Approximate values: calculated results with some random noise added.

Note on the Li_{Al}–Zn_{Al} complex in wurtzite aluminum nitride: pair binding energy (isolated defects minus complex) for (Li_{Al}–Zn_{Al})^{-1} from Li_{Al}^{0} + Zn_{Al}^{-1} with approximate r2SCAN is about 0.87 eV.
For the C_{O}–Si_{Hf} complex in baddeleyite-type hafnium oxide, the pair binding energy (isolated defects minus complex) for (C_{O}–Si_{Hf})^{+2} from C_{O}^{+2} + Si_{Hf}^{0} expected from approximate PBE0 is 3.51 eV.
Next is the Mg_{Hf}–N_{O} complex in monoclinic hafnium oxide (remark: the host may rearrange around N_O(+3)), where approximate r2SCAN puts the pair binding energy (isolated defects minus complex) for (Mg_{Hf}–N_{O})^{+1} from Mg_{Hf}^{-2} + N_{O}^{+3} at 2.3 eV.
The approximate HSE06 prediction for the pair binding energy (isolated defects minus complex) for p-type limit, E_F = E_v of the N_{O}–Si_{Zn} complex in wurtzite zinc oxide (remark: the host may rearrange around N_O(+3)) is about -0.99 eV.
The approximate r2SCAN result for the pair binding energy (isolated defects minus complex) for (Al_{Ge}–H_{i})^{0} from Al_{Ge}^{-1} + H_{i}^{+1} of Al on Ge's site next to interstitial H in α-quartz GeO2 (P3121) is 1.3 eV.
For a system consisting of the N_{As}–V_{Ga} complex in cubic gallium arsenide (remark: v_Ga can rearrange into a lower defect), the approximate r2SCAN pair binding energy (isolated defects minus complex) for (N_{As}–V_{Ga})^{-1} from N_{As}^{0} + V_{Ga}^{-1} is about 0.44 eV.
The pair binding energy (isolated defects minus complex) for (Al_{Ga}–V_{Ga})^{0} from Al_{Ga}^{0} + V_{Ga}^{0} that approximate r2SCAN assigns to the Al_{Ga}–V_{Ga} complex in β-gallium oxide (C2/m) (remark: Al_Ga–v_Ga can rearrange into a lower defect; v_Ga can rearrange into a lower defect) is about 0.14 eV.
The approximate r2SCAN functional places the pair binding energy (isolated defects minus complex) for (Al_{C}–S_{C})^{+1} from Al_{C}^{-1} + S_{C}^{+2} for Al on C's site next to S on C's site in C (Fd-3m) at about 2.99 eV.
Approximate HSE06 puts the pair binding energy (isolated defects minus complex) for n-type limit, E_F = E_c for the P_{N}–Sn_{Ga} complex in wurtzite gallium nitride (P63mc) at about 0.04 eV.
Q: What is the approximate PBE0 pair binding energy (isolated defects minus complex) for (C_{O}–V_{O})^{0} from C_{O}^{-2} + V_{O}^{+2} for the C_{O}–V_{O} complex in monoclinic zirconia (P21/c)? A: 1.72 eV.
The pair binding energy (isolated defects minus complex) for (Al_{Hf}–W_{Hf})^{+1} from Al_{Hf}^{-1} + W_{Hf}^{+2} for Al on Hf's site next to W on Hf's site in HfZrO4 (Pc, an ordered alloy), according to approximate r2SCAN, is about 0.69 eV.
For reference, the approximate HSE06 pair binding energy (isolated defects minus complex) for Fermi level at the host's own trapped hole's level for the C_{O}–Ca_{Hf} complex in m-hafnium oxide (remark: the host may rearrange around C_O–Ca_Hf(+4); the host may rearrange around C_O(+6); C_O(+6) may not be converged; the host may rearrange around Ca_Hf(0)) is about 1.25 eV.
As for N on As's site next to interstitial Li in zinc-blende GaAs (F-43m) (remark: the host may rearrange around N_As–Li_i(-1)), the pair binding energy (isolated defects minus complex) for n-type limit, E_F = E_c with approximate HSE06 comes out at about 0.3 eV.
We report the approximate HSE06 pair binding energy (isolated defects minus complex) for (Ga_{Al}–Ga_{Al})^{0} from Ga_{Al}^{0} + Ga_{Al}^{0} for the Ga_{Al}–Ga_{Al} complex in wurtzite aluminum nitride as -0.16 eV.
The pair binding energy (isolated defects minus complex) for (Ca_{Ga}–Cd_{Ga})^{-1} from Ca_{Ga}^{0} + Cd_{Ga}^{-1} obtained with approximate r2SCAN for the Ca_{Ga}–Cd_{Ga} complex in alpha-gallium nitride is 0.06 eV.
